Surrogate-model predictions

| compound | system | method | binding energy with pair and constituents neutral [eV] |
|---|---|---|---|
| polar orthorhombic HfO2 | extra H atom between lattice sites with one Ti atom in place of a host Hf atom as its nearest neighbour | ML-estimated HSE06 | 2.26 |